At the ML-r2SCAN+rVV10 level, amorphous InGeSe (atomic ratio In:Ge:Se = 20:41:39) (remark: a learned potential made the glass) shows a formation energy of -0.20 eV/atom.